At the ML-r2SCAN+rVV10 level, P63/mmc Nb2AlC(0001) on Fm-3m SnTe(100) (remark: this method failed a lab check) shows a work of separation of 2.76 J/m².
According to ML-r2SCAN+rVV10, F-43m GaP(110) on P-4m2 AlInAs2(100) [zincblende (110)] (remark: this method failed a lab check) has a work of separation of 1.52 J/m².
At the ML-r2SCAN+rVV10 level, Ag2O(110) [Pn-3m] grown on Ti4O5(101) [I4/m] (remark: this method failed a lab check) shows a work of separation of 4.95 J/m².
At the ML-r2SCAN+rVV10 level, Mo3Te4(01-12) [R-3] grown on Cu(100) [Fm-3m], lattice match 2 (remark: this method failed a lab check) shows a work of separation of 1.40 J/m².
According to ML-r2SCAN+rVV10, ScPt(110) [Pm-3m] grown on Cu3NbS4(110) [P-43m], lattice match 2 (remark: this method failed a lab check) has a work of separation of 1.61 J/m².
According to ML-r2SCAN+rVV10, PbS(100) [Fm-3m] grown on CsO(011) [Immm] (remark: this method failed a lab check) has a work of separation of 0.28 J/m².
At the ML-r2SCAN+rVV10 level, VN(100) [Fm-3m] grown on Au(100) [Fm-3m], lattice match 2 (remark: this method failed a lab check) shows a work of separation of 1.48 J/m².
At the ML-r2SCAN+rVV10 level, RbF(100) [Fm-3m] grown on YBO3(100) [Cmcm] (remark: this method failed a lab check) shows a work of separation of 0.94 J/m².